Surrogate-model predictions

Task: estimate the ML-HSE06 result for a Zn_{Si}-Na_{i} pair in diamond cubic Si (space group Fd-3m).
Answer: complex binding energy (isolated defects minus complex) for E_F = E_v + E_g/2 1.07 eV

Task: estimate the ML-HSE06 result for a Be_{C}-Hf_{C} pair in diamond (C).
Answer: complex binding energy (isolated defects minus complex) for Be_{C}[0] + Hf_{C}[+1] -> (Be_{C}-Hf_{C})[+1] 5.22 eV

Q: What does ML-estimated HSE06 give for an Al_{Sc}-Ga_{Sc} pair in cubic Sc2O3?
A: The complex binding energy (isolated defects minus complex) for neutral defects is 0.15 eV.

Q: What does ML-estimated HSE06 give for F on O's site next to La on Hf's site in monoclinic HfO2 (space group P21/c)?
A: The complex binding energy (isolated defects minus complex) for F_{O}[+1] + La_{Hf}[+1] -> (F_{O}-La_{Hf})[+2] is 0.18 eV.

Q: What does surrogate HSE06 give for Sn on Ga's site next to interstitial K in wurtzite GaN (space group P63mc)?
A: The complex binding energy (isolated defects minus complex) for E_F = E_v + E_g/2 is -0.45 eV.

Task: estimate the ML-estimated HSE06 result for a Mn_{Zn}-Zn_{i} pair in ZnGaInO4 (space group P2/m) (an ordered alloy).
Answer: complex binding energy (isolated defects minus complex) for p-type limit, E_F = E_v -0.95 eV

Q: What does ML-predicted HSE06 give for an In_{Zr}-Ni_{i} pair in monoclinic ZrO2 (space group P2_1/c)?
A: The complex binding energy (isolated defects minus complex) for In_{Zr}[-1] + Ni_{i}[+1] -> (In_{Zr}-Ni_{i})[0] is 0.53 eV.

Task: estimate the ML-estimated HSE06 result for a Si_{Ga}-Ni_{i} pair in zinc-blende GaAs (space group F-43m).
Answer: complex binding energy (isolated defects minus complex) for Si_{Ga}[+1] + Ni_{i}[0] -> (Si_{Ga}-Ni_{i})[+1] 0.1 eV